ML-r2SCAN+rVV10 gives copper (111)/monolayer zirconium nitride chloride an unrelaxed interfacial cleavage energy of 0.37 J m-2.